Learned estimates of DFT results for known or invented materials (not first-principles results)

Formula; Space group; Case; Theory; Remark; Result
intermetallic TaCoMo4; Cmmm, #65; -; ML-r²SCAN; -; bulk modulus B_0 247 GPa
manganese indium technetium oxide (MnIn14TcO24); P-1, #2; -; ML-r²SCAN; -; estimated band-gap energy 0.15 eV
silver yttrium niobium oxide (AgY2NbO6); C2/m, #12; -; ML-r²SCAN; -; average electron effective mass 1.66 m₀
Ti5Ge2N8; R-3m, #166; -; ML-r²SCAN; -; plasma frequency 3.29 eV
a-SiMgOxNy (Si:Mg = 80:20, O:N = 82:18); -; -; an ML model of a learned potential; -; density ρ 2.51 g/cm3
cesium scandium bismuth oxide (Cs3Sc2BiO6); P2/c, #13; -; ML-r²SCAN+rVV10; -; average electron effective mass 1.27 m₀
ordered Hg0.5Zn0.5Se0.5S0.5; P3m1, #156; -; ML-r²SCAN; -; average electron effective mass 0.077 m₀
WSeS; P-3m1; interstitial H; ML-DD-RSH-CAM; further charges may be stable; acceptor ionization energy (-/0) 1.31 eV
yttrium zirconium arsenide (Y2Zr2As3); P4/mmm, #123; -; ML-HSE; -; estimated band-gap energy 0.00 eV
Zn0.75Mg0.25Se/GaAs0.625P0.375 on Si0.375Ge0.625(001); -; -; ML-HSE06 + SOC; this method failed a lab check; conduction band offset E_c(second layer) − E_c(first layer) 0.12 eV
intermetallic Cr2Co2Ni17Pt15; P-1, #2; -; ML-r²SCAN; -; estimated band-gap energy 0.00 eV
amorphous Al59Fe19Sc18Si4 oxide; -; -; ML-r²SCAN+rVV10; a learned potential made the glass; density ρ 3.58 g/cm3
Pb0.5Sr0.5HfO3/Bi0.5Y0.5ScO3 heterojunction (substrate: LaAl0.25Sc0.75O3(001)); -; -; an ML model of a dielectric-dependent hybrid + SOC; this method failed a lab check; valence band offset E_v(first layer) − E_v(second layer) -0.09 eV
K5H4Br; R-3m, #166; -; ML-r²SCAN+U; -; bulk modulus B_0 15.0 GPa
intermetallic Ti2AuNi16(0001) slab; R3m, #160; -; ML-r²SCAN; -; E_surf 1.81 J/m^2
ordered Cs3In0.5Ga0.5Sb2; Aem2, #39; -; ML-r²SCAN+rVV10; -; hole effective mass m_p* 1.92 m₀
copper(I) tetrathiomolybdate; P2_1, #4; at 300 K; ML-r²SCAN+rVV10; -; isotopically pure lattice thermal conductivity 5.1 W m⁻¹ K⁻¹
BeIn2Te4; I-42m; (103) surface; ML-RPBE; -; CO adsorption energy (RPBE) -0.43 eV
RhLa2Ca7Sr7Ba7; P2_1/m, #11; -; ML-r²SCAN; -; modulus of rigidity (G) 6.9 GPa
a-Ge0.18Sb0.13Se0.3S0.39; -; -; ML-r²SCAN+D3; a learned potential made the glass; estimated bandgap without tail states 1.99 eV
copper protactinium chloride (Cu2PaCl6); Pnn2, #34; -; ML-r²SCAN+rVV10; -; E_form -1.52 eV per atom
barium chromium molybdenum sulfide (Ba3Cr2MoS9); P6_3/mmc, #194; -; ML-r²SCAN; -; estimated band-gap energy 0.50 eV
zinc iron gallium oxide (Zn6FeGaO9); Cmme, #67; -; ML-r²SCAN+U; -; E_form -1.72 eV per atom
NaYZnS3O12; R3c, #161; -; ML-HSE06 with spin-orbit coupling; -; estimated band-gap energy 6.89 eV